Estimates for ideal, clean interfaces

Calculations on the GaAs(110)/Cu2S(100) interface with ML-r2SCAN+rVV10 yield a work of separation per unit area of 0.68 J m-2. With ML-r2SCAN+rVV10, we obtain for the ScN(100)/Si(110) interface a work of separation per unit area of 1.71 J m-2. With ML-r2SCAN+rVV10, we obtain for the V3B4(001)/BaSnF6(11-20) interface (remark: this method failed a lab check: work of separation) a work of separation per unit area of 1.74 J m-2. With ML-r2SCAN+rVV10, we obtain for the TmMg(110)/YNiBi(110) interface (remark: this method failed a lab check: work of separation) a work of separation per unit area of 2.15 J m-2. Calculations on the Ho(10-10)/NaLuS2(10-14) interface with ML-r2SCAN+rVV10 (remark: this method failed a lab check: work of separation) yield a work of separation per unit area of 1.12 J m-2. With ML-r2SCAN+rVV10, we obtain for P63/mmc Zr2InN(0001) on P63mc CdSe(10-10) (remark: this method failed a lab check: work of separation) a work of separation per unit area of 2.11 J m-2. With ML-r2SCAN+rVV10, we obtain for P4/mmm CoPt(100) on Fm-3m LiF(100) (remark: this method failed a lab check: work of separation) a work of separation per unit area of 0.81 J m-2. Calculations on the Pt3Te4(0001)/MgAu(111) interface with ML-r2SCAN+rVV10 yield a work of separation per unit area of 0.99 J m-2. With ML-r2SCAN+rVV10, we obtain for the Se(10-10)/Ba2ZnBi2(010) interface a work of separation per unit area of 0.67 J m-2. Calculations on the PtS(112)/RuAl2(101) interface with ML-r2SCAN+rVV10 yield a work of separation per unit area of 2.67 J m-2. Calculations on the YGa2(10-11)/Ti2GaN(0001) interface with ML-r2SCAN+rVV10 yield a work of separation per unit area of 3.33 J m-2. With ML-r2SCAN+rVV10, we obtain for the CuAu(001)/As(0001) interface a work of separation per unit area of 1.67 J m-2. Calculations on a film of AgMg(110) on TiB(101) with ML-r2SCAN+rVV10 (remark: this method has passed no lab check, and failed one on pairs that react) yield an interface separation energy of 2.68 J m-2. Calculations on the Tc(0001)/tetragonal BaTiO3(100) interface with ML-r2SCAN+rVV10 (remark: this method failed a lab check: work of separation) yield a work of separation per unit area of 2.29 J m-2. With ML-r2SCAN+rVV10, we obtain for Fm-3m Al(110) on I4/m CsAgO(110) (remark: this method failed a lab check: work of separation) a work of separation per unit area of 0.78 J m-2. With ML-r2SCAN+rVV10, we obtain for the perovskite CaSnO3(001)/Si(110) interface a work of separation per unit area of 2.67 J m-2. With ML-r2SCAN+rVV10, we obtain for the Hf(10-11)/BaZnF4(010) interface (remark: this method failed a lab check: work of separation) a work of separation per unit area of 1.17 J m-2. With ML-r2SCAN+rVV10, we obtain for P-3m1 La2O2Se(01-11) on P4mm BaTiO3(100) a work of separation per unit area of 1.46 J m-2. Calculations on the HfRu(100)/AgYTe2(001) interface with ML-r2SCAN+rVV10 (remark: this method failed a lab check: work of separation) yield a work of separation per unit area of 2.25 J m-2. With ML-r2SCAN+rVV10, we obtain for the Sm(0001)/trigonal La2O3(0001) interface (remark: this method failed a lab check: work of separation) a work of separation per unit area of 1.24 J m-2. Calculations on the Cr3Si(110)/Ga4GeO8(001) interface with ML-r2SCAN+rVV10 (remark: this method failed a lab check: work of separation) yield a work of separation per unit area of 3.26 J m-2. Calculations on the TaTe4(110)/TaIr3(110) interface with ML-r2SCAN+rVV10 yield a work of separation per unit area of 2.3 J m-2. Calculations on P63/mmc Os(0001) on P63/mcm Sc5Si3(0001) with ML-r2SCAN+rVV10 yield a work of separation per unit area of 3.79 J m-2. With ML-r2SCAN+rVV10, we obtain for the Ge(111)/SrO2(001) interface a work of separation per unit area of 1.47 J m-2. With ML-r2SCAN+rVV10, we obtain for a film of La(111) on rutile-type TiO2(101) (remark: this method failed a lab check: a work of adhesion's change between two substrates) an interface separation energy of 2.17 J m-2. With ML-r2SCAN+rVV10, we obtain for I4/mmm Gd2BiO2(001) on P63/mmc Ti2AlN(0001) a work of separation per unit area of 3.2 J m-2. With ML-r2SCAN+rVV10, we obtain for the TbMg(110)/tetragonal BaTiO3(100) interface (remark: this method failed a lab check: work of separation) a work of separation per unit area of 2.51 J m-2. Calculations on the PtS2(0001)/SnF3(111) interface with ML-r2SCAN+rVV10 yield a work of separation per unit area of 0.15 J m-2. Calculations on a film of Na(110) on V-terminated V3Si(001) with ML-r2SCAN+rVV10 (remark: this method has passed no lab check, and failed one on pairs that react) yield an interface separation energy of 1.13 J m-2. Calculations on a film of TiAl(101) on SrMoO4(001) with ML-r2SCAN+rVV10 (remark: this method failed a lab check: a work of adhesion's change between two substrates) yield an interface separation energy of 1.39 J m-2. With ML-r2SCAN+rVV10, we obtain for Pm-3m TmIn3(100) on R-3m PdCoO2(0001) a work of separation per unit area of 4.27 J m-2. With ML-r2SCAN+rVV10, we obtain for the ScSb(100)/Ti(10-11) interface a work of separation per unit area of 2.64 J m-2.